## LaIrRhIn2 (No. 174)
ML-r2SCAN results
imaginary part of the dielectric constant due to interband transitions at 1 eV: 36.2

## Np2YB2 (P4/mbm)
ML-r2SCAN+rVV10 results
imaginary part of the dielectric constant due to interband transitions at 1 eV: 40.1